Q: What does ML-r2SCAN meta-GGA give for Pd3Sr on amorphous ZrO2 (remark: a learned potential made the glass)?
A: The ideal work of separation with unrelaxed surfaces is 1.99 J/m2.

Task: estimate the ML-r2SCAN meta-GGA result for the V3Ba/a-SiO2 interface (remark: a learned potential made the glass).
Answer: ideal work of separation with unrelaxed surfaces 2.18 J/m2

Q: What does ML-r2SCAN meta-GGA give for crystalline V3TaN4 on amorphous HfO2 (remark: a learned potential made the glass)?
A: The ideal work of separation with unrelaxed surfaces is 1.95 J/m2.

Q: What does ML-r2SCAN meta-GGA give for the WAl/a-Al2O3 interface (remark: a learned potential made the glass)?
A: The ideal work of separation with unrelaxed surfaces is 1.72 J/m2.